Machine-learning estimates, not calculations

Calculations on Ru2B3(10-11) covered by ZrGe(010) with ML-predicted r²SCAN+rVV10 yield a work of separation of 3.59 J/m².